Predictions of a model fitted to DFT for materials that may not exist

The Zr_N defect in HNO3 (P21/c) was studied in an ML model of the study of a defect (r2SCAN, against HSE06's band edges, with one trapped carrier's self-interaction removed) (remark: further charges may be stable), where its formation energy of the defect with the Fermi level at mid-gap, under growth conditions that favour it equals 4.45 eV.

Within ML-r2SCAN with HSE06 band edges, the Zn_Al defect in defect-spinel Al2S3 (at the chemical potential limit most favorable to the defect) (remark: further charges may be stable) is found to have a defect formation energy with EF halfway between the VBM and CBM of 0.46 eV.

Within ML-r2SCAN with HSE06 band edges, the As_S defect in Ag3PS4 (Pmn21) (at the chemical potential limit most favorable to the defect) (remark: further charges may be stable) is found to have a defect formation energy with EF halfway between the VBM and CBM of 1.16 eV.

Within an ML model of the study of a defect (r2SCAN, against HSE06's band edges), the N_O defect in monazite-type YPO4 (remark: further charges may be stable) is found to have a formation energy of the defect with the Fermi level at mid-gap, under growth conditions that favour it of 1.08 eV.

Within an ML model of the study of a defect (r2SCAN, against HSE06's band edges), a vanadium substitutional on zinc in Zn3BeSe4 (P-43m) (remark: further charges may be stable) is found to have a formation energy of the defect with the Fermi level at mid-gap, under growth conditions that favour it of 1.23 eV.

B on Ge's site in TiPtGe (F-43m) (in the growth that favours it most) was studied in ML-r2SCAN with HSE06 band edges (remark: further charges may be stable), where its defect formation energy with EF halfway between the VBM and CBM equals 2.58 eV.

Cu vacancy in La3CuSnSe7 (P63) (in the growth that favours it most) was studied in ML-r2SCAN+rVV10 with HSE06 band edges (remark: further charges may be stable), where its defect formation energy with EF halfway between the VBM and CBM equals 0.15 eV.

The Br_S defect in AgCuIn2S4 (I-42m) (at the chemical potential limit most favorable to the defect) was studied in ML-r2SCAN with HSE06 band edges (remark: further charges may be stable), where its defect formation energy with EF halfway between the VBM and CBM equals 0.55 eV.

Te vacancy in Zn8Se7Te (F-43m) (in the growth that favours it most) was studied in ML-r2SCAN with HSE06 band edges (remark: further charges may be stable), where its defect formation energy with EF halfway between the VBM and CBM equals 1.81 eV.

Within ML-r2SCAN with HSE06 band edges, the V_O defect in AuGaZrO4 (P1) (at the chemical potential limit most favorable to the defect) (remark: further charges may be stable) is found to have a defect formation energy with EF halfway between the VBM and CBM of 2.97 eV.

Within ML-r2SCAN with HSE06 band edges, the Zr_Y defect in YCuO2 (R-3m) (at the chemical potential limit most favorable to the defect) (remark: further charges may be stable) is found to have a defect formation energy with EF halfway between the VBM and CBM of 1.58 eV.

A vanadium substitutional on indium in ordered In0.25Al0.75N (Cm) was studied in an ML model of the study of a defect (r2SCAN, against HSE06's band edges) (remark: further charges may be stable), where its formation energy of the defect with the Fermi level at mid-gap, under growth conditions that favour it equals 0.04 eV.

Ag vacancy in AgZn2InSe4 (I-42m) (in the growth that favours it most) was studied in ML-r2SCAN with HSE06 band edges (remark: further charges may be stable), where its defect formation energy with EF halfway between the VBM and CBM equals 0.30 eV.

Interstitial Se in InAsSe3 (C2/m) (in the growth that favours it most) was studied in ML-r2SCAN+rVV10 with HSE06 band edges (remark: further charges may be stable), where its defect formation energy with EF halfway between the VBM and CBM equals 0.67 eV.

Within ML-r2SCAN+rVV10 with HSE06 band edges, the Br_Se defect in CsTeSe3 (P21/c) (at the chemical potential limit most favorable to the defect) (remark: further charges may be stable) is found to have a defect formation energy with EF halfway between the VBM and CBM of 0.97 eV.